| Compound | Symmetry | Theory | Result |
|---|---|---|---|
| IrPd2 | I-43d, #220 | ML-DFT-r2SCAN | elastic constant C44 97.4 GPa |
| Sr2GeTe3F2 | Pnma, #62 | ML-DFT-r2SCAN | constant-volume specific heat (Cv, 298 K) 0.285 kJ/(kg K) |
| Co3Ru8B6 | Fmmm, #69 | ML-DFT-r2SCAN | ΘD 565 K |
| C18H20N4O4 | R-3c, #167 | ML-r2SCAN+rVV10 shifted to the HSE06 gap | photovoltaic efficiency limit of a 0.5 μm film from direct optical transitions 0.6 % |
| C16H16CdN6O8 | P-1, #2 | ML-r2SCAN+rVV10 shifted to the HSE06 gap | E_onset (direct absorption, α = 10/μm) 4.14 eV |
| KYHfS4 | Pmma, #51 | ML-DFT-r2SCAN | bulk/shear modulus ratio 1.64 |
| Mg2Zn11 | Pm-3, #200 | ML-DFT-r2SCAN | total DOS at the Fermi energy calculated with SOC 0.206 per eV per atom |
| MgAuAl | P4/nmm, #129 | ML-DFT-r2SCAN | colour parameter L* 85.4 |